In0.625Ga0.375As/Hg0.125Cd0.375Mg0.5S on GaAs(110) / ML-HSE06 with spin–orbit coupling (remark: this method failed a lab check) / conduction band offset Ec(Hg₀.₁₂₅Cd₀.₃₇₅Mg₀.₅S) − Ec(In₀.₆₂₅Ga₀.₃₇₅As) 0.21 eV
CaLaAlGeTe2 (space group R-3m), Ca migration by the interstitial mechanism, charge: 1, path: the easiest / ML-HSE06 on a learned potential's paths / migration barrier 0.90 eV
Ag₂MgZn₃Ga₂S₈ (space group P1, #1), vacancy on the Ga sublattice / ML-r2SCAN with HSE06 band edges (remark: further charges may be stable) / (-/0) charge transition level above the VBM 1.20 eV
ScIn₁₅Ga₂Ni₇Ir₃ (space group R-3, #148) / ML-r2SCAN / bare plasma frequency ωpl 3.09 eV
Tl₅I₂Cl₃ (space group C2/m, #12) / ML-r2SCAN+rVV10 / formation energy per atom -0.98 eV atom⁻¹
amorphous SiO₂/HfO₂ with a dipole layer of Ho oxide (10.9×10¹⁴ cations/cm²) / ML-r2SCAN (remark: a learned potential made the glass; this method failed a lab check; the HfO2 is largely crystalline) / gate threshold voltage shift -0.340 V
Ca6La9Y3U2Ti40 (space group R3m) / ML-r2SCAN / bare plasma frequency ωpl 1.46 eV
Sr₂MnWO₆ (space group P2₁/c, #14) / ML-HSE06 / clamped-ion dielectric permittivity ε(∞) 4.27
AuTa₄Ag₄(010) surface (space group Fmmm, #69) / ML-r2SCAN / WF 4.22 eV
W₃Ni(100) surface (space group Cmmm, #65) / ML-r2SCAN / specific surface energy 3.17 J/m²
film of tetragonal CaGeN₂ (110) on rhombohedral InSe (0001) / ML-r2SCAN+rVV10 with HSE06 band edges / valence band offset Ev(CaGeN₂) − Ev(InSe) 0.47 eV
Mn4Al5Ni12Sn (space group F-43m) / ML-r2SCAN / formation energy per atom -0.42 eV atom⁻¹
1L-MoS₂ channel with an amorphous Si₀.₈In₀.₂O₁.₉ dielectric / ML-r2SCAN with hybrid band edges (remark: a learned potential made the glass; this method failed a lab check) / conduction band offset Ec(Si₀.₈In₀.₂O₁.₉) − Ec(MoS₂) 1.44 eV
Mg₂F₇ (space group C2/m, #12) / ML-r2SCAN+U / effective hole mass 7.7 m_0
amorphous Co-Zr-Si alloy (23 at.% Zr and 12 at.% Si, balance Co) / ML-r2SCAN (remark: a learned potential made the glass) / mass per unit volume 7.73 g/cc
MgHgSe₂ (space group P3m1, #156), H in an interstitial position / ML-DD-RSH-CAM (remark: further charges may be stable) / (0/+) charge transition level above the VBM 1.59 eV
Ga(010) on B-ended Ta2B(001) (CuAl2 structure) / ML-r2SCAN+rVV10 (remark: this method failed a lab check) / reversible work per unit area to separate the interface into two free surfaces 2.84 J/m²
Y₃Mg₇Ru (space group P6₃/mmc, #194), paired Mg-on-Y and Y-on-Mg antisites, charge: 0 / ML-r2SCAN / swap energy ΔE_swap for two nearby atoms 0.80 eV
Y₅Au₂Si₂(201) surface (space group Cmce, #64) / ML-r2SCAN / WF 3.40 eV
Ca2Sc6O13 (space group P3c1) / ML-HSE06 / clamped-ion dielectric permittivity ε(∞) 3.75
Nb₈Sn(001) surface (space group I4/mmm, #139) / ML-r2SCAN / NH₃ adsorption energy (r2SCAN) -1.10 eV
amorphous Ga9In2Te89 / ML-r2SCAN+rVV10 (remark: a learned potential made the glass) / Young modulus 20.2 GPa
Bi₇Te (space group C2/m, #12) / ML-r2SCAN+rVV10 / shear modulus of elasticity 13.0 GPa
MgCa(O2)2 (space group C2/m) / ML-r2SCANh / clamped-ion dielectric permittivity ε(∞) 2.87